Properties predicted by machine learning

We ran ML-r²SCAN on a dilute Nb solute in Al [Fm-3m] and found that its heat of solution from its element is -1.10 eV.
We ran ML-r²SCAN on In at infinite dilution in A15 W and found that its heat of solution from its element is 1.91 eV.